{"formula": "Ga3CO2", "sg": "P321", "xc": "ML-r2SCAN+rVV10", "estimated bandgap [eV]": 0.00}
{"formula": "orthorhombic Ba₂Sc₂Se₅", "sg": "Cmcm", "xc": "ML-DFT-r2SCAN", "estimated bandgap [eV]": 1.25}
{"formula": "monoclinic Ba₂Sc₄Ga₂Ni", "sg": "C2/m", "xc": "ML-DFT-r2SCAN", "estimated bandgap [eV]": 0.00}
{"formula": "orthorhombic SmCu₃Mn₄O₁₂", "sg": "Immm", "xc": "ML-r2SCAN+U", "remark": "4f levels left out", "estimated bandgap [eV]": 0.00}
{"formula": "orthorhombic Co₂(AsO₄)(OH)", "sg": "Pnnm", "xc": "ML-r2SCAN+U", "estimated bandgap [eV]": 2.60}
{"formula": "ScZn9Ga9Cu6Po2", "sg": "Pmmm", "xc": "ML-DFT-r2SCAN", "estimated bandgap [eV]": 0.00}
{"formula": "trigonal TaBe₃AlNi₂", "sg": "P3̄m1", "xc": "ML-DFT-r2SCAN", "estimated bandgap [eV]": 0.00}
{"formula": "Ga4Th5Se12", "sg": "P2/m", "xc": "ML-r2SCAN+rVV10", "estimated bandgap [eV]": 0.91}